# Properties predicted by machine learning for known or invented materials

film of ZrRu$_2$ on 6H-SiC(000-1) / ML-r²SCAN with HSE06 band edges (remark: this method failed a lab check) / φ$_{Bn}$ 1.25 eV
CrP2 on AlN(000-1) / ML-r²SCAN with HSE06 band edges (remark: this method failed a lab check) / φ$_{Bn}$ 2.45 eV